ML-DFT (r2SCAN) predicts that the VSi2/ZnO (10-10) contact has an interfacial energy σ of 1.37 J m⁻².
ML-DFT (r2SCAN) predicts that the NbGa3/GaSb (110) contact has an interfacial energy σ of 1.13 J m⁻².